Surrogate-model predictions

## orthorhombic CuTe (001)/hexagonal InGaO3 (10-10)
surrogate r²SCAN+rVV10 results
remark: this method failed a lab check: work of separation
interfacial work of separation: 0.4 J m-2

## Fm-3m Rh(110) on P-3m1 Cs2PtC2(10-10)
surrogate r²SCAN+rVV10 results
remark: this method failed a lab check: work of separation
interfacial work of separation: 0.8 J m-2

## Al (001)/fluorite-structured CdF2 (110) interface
surrogate r²SCAN+rVV10 results
remark: this method failed a lab check: a work of adhesion's change between two substrates
interfacial work of separation: 1.3 J m-2

## tetragonal TaO2 (100)/Fe2P-type Pd2Si (0001)
surrogate r²SCAN+rVV10 results
interfacial work of separation: 1.3 J m-2

## tetragonal TaO2 (100)/orthorhombic Cu2GeTe3 (010)
surrogate r²SCAN+rVV10 results
interfacial work of separation: 0.3 J m-2